# Approximate values from a learned model for possibly hypothetical materials (not first-principles results)

Q: What does ML-r2SCAN meta-GGA give for La2Sc2TaV2Cr in Cmmm, orthorhombic?
A: The plasma frequency is 2.2 eV.

Q: What does ML-r2SCAN+rVV10 give for ZrSiSe (zirconium silicon selenide) in P4/nmm, tetragonal?
A: The plasma frequency is 2.6 eV.

Task: estimate the ML-r2SCAN meta-GGA result for ordered V3W0.75Mo0.25 in R3, rhombohedral.
Answer: plasma frequency 4.4 eV

Task: estimate the ML-r2SCAN meta-GGA result for Hf2GaN in R3m, rhombohedral.
Answer: plasma frequency 4.4 eV

Q: What does ML-r2SCAN meta-GGA give for Zr4In in Imma, orthorhombic?
A: The plasma frequency is 2.5 eV.

Task: estimate the ML-r2SCAN meta-GGA result for Sc3RuRh2As3 in Amm2.
Answer: plasma frequency 3.4 eV

Q: What does ML-r2SCAN meta-GGA give for NiSn4Pt2Rh3 in Cmc21?
A: The plasma frequency is 3.2 eV.

Task: estimate the ML-r2SCAN meta-GGA result for Sc2Ti4Mo3N3 in C2/c, monoclinic.
Answer: plasma frequency 2.6 eV

Q: What does ML-r2SCAN meta-GGA give for Sc8Ru2Al in Imm2, orthorhombic?
A: The plasma frequency is 1.6 eV.

Task: estimate the ML-r2SCAN meta-GGA result for Sr2Ir3AgFe4 in P-4m2, tetragonal.
Answer: plasma frequency 2.5 eV

Q: What does ML-r2SCAN+rVV10 give for LiCaPtSb in Pm, monoclinic?
A: The plasma frequency is 1.0 eV.

Task: estimate the ML-r2SCAN meta-GGA result for Sc2V2W3 in R-3m, rhombohedral.
Answer: plasma frequency 3.2 eV